ML estimates for real and hypothetical materials (not simulated directly):

ML-r2SCAN+U shifted to the HSE06 gap predicts that PuSn$_6$Ir$_2$O$_{18}$ (P$\bar{4}$b2) has an α$_{dir}$(589 nm) of 4.3 per μm. ML-r2SCAN shifted to the HSE06 gap with spin–orbit coupling gives rhombohedral RbK2SbBr6 (R3, No. 146) an α$_{dir}$(589 nm) of 0.0 per μm. ML-r2SCAN shifted to the HSE06 gap gives CsNpCS4 (P21/m) an α$_{dir}$(589 nm) of 0.0 per μm. ML-r2SCAN shifted to the HSE06 gap gives SrTiTeO6 (P-31c) an α$_{dir}$(589 nm) of 0.0 per μm. ML-r2SCAN shifted to the HSE06 gap gives Cs$_2$CuAuH$_6$ (I4/mmm) an α$_{dir}$(589 nm) of 0.0 per μm. ML-r2SCAN+rVV10 shifted to the HSE06 gap gives CdY2Te4 (I-42m) an α$_{dir}$(589 nm) of 0.4 per μm. ML-r2SCAN shifted to the HSE06 gap gives BaSrCu$_2$Pt$_2$O$_8$ (P3m1) an α$_{dir}$(589 nm) of 0.0 per μm. ML-r2SCAN+rVV10 shifted to the HSE06 gap predicts that Li$_2$MgCl$_4$ (Fd$\bar{3}$m) has an α$_{dir}$(589 nm) of 0.0 per μm. ML-r2SCAN shifted to the HSE06 gap predicts that NaSmBi$_2$Br$_2$O$_5$ (P1) has an α$_{dir}$(589 nm) of 0.1 per μm. ML-r2SCAN shifted to the HSE06 gap gives CaZnP$_2$O$_7$ (P2$_1$/c) an α$_{dir}$(589 nm) of 0.0 per μm. ML-r2SCAN shifted to the HSE06 gap gives NaGaCr$_2$O$_8$ (P2$_1$/c) an α$_{dir}$(589 nm) of 0.0 per μm. ML-r2SCAN+rVV10 shifted to the HSE06 gap gives SrAgNbS$_4$ (P2$_1$/m) an α$_{dir}$(589 nm) of 0.0 per μm. ML-r2SCAN+U shifted to the HSE06 gap gives K3GaF8 (Cmc21) an α$_{dir}$(589 nm) of 0.0 per μm. ML-r2SCAN+rVV10 shifted to the HSE06 gap gives C8H8ClN3O (Pc) an α$_{dir}$(589 nm) of 0.0 per μm. ML-r2SCAN+U+rVV10 shifted to the HSE06 gap predicts that V$_3$SI$_3$Br$_4$ (P1) has an α$_{dir}$(589 nm) of 11.1 per μm. ML-r2SCAN+rVV10 shifted to the HSE06 gap gives LiRbH$_2$ (P4/mmm) an α$_{dir}$(589 nm) of 0.0 per μm. ML-r2SCAN shifted to the HSE06 gap predicts that NaCa$_3$AsO$_6$ (R$\bar{3}$c) has an α$_{dir}$(589 nm) of 0.0 per μm. ML-r2SCAN+rVV10 shifted to the HSE06 gap predicts that Fr$_6$Ca$_3$Ga$_2$SiI$_{17}$Cl$_3$ (R3m) has an α$_{dir}$(589 nm) of 0.0 per μm. ML-r2SCAN+rVV10 shifted to the HSE06 gap predicts that RbAcSnO4 (P21/m) has an α$_{dir}$(589 nm) of 0.0 per μm. ML-r2SCAN shifted to the HSE06 gap predicts that Ca$_6$Pb$_2$Si (Immm) has an α$_{dir}$(589 nm) of 50.4 per μm. ML-r2SCAN+rVV10 shifted to the HSE06 gap gives Ca15CdSb12As2 (Cmce) an α$_{dir}$(589 nm) of 23.6 per μm. ML-r2SCAN+rVV10 shifted to the HSE06 gap gives C$_7$F$_{14}$BiAsO$_2$Ru$_2$ (P2$_1$) an α$_{dir}$(589 nm) of 0.0 per μm. ML-r2SCAN shifted to the HSE06 gap gives SrCd8In7Ag7F46 (C2/c) an α$_{dir}$(589 nm) of 0.0 per μm. ML-r2SCAN shifted to the HSE06 gap predicts that KLaTiOF$_6$ (P2$_1$) has an α$_{dir}$(589 nm) of 0.0 per μm.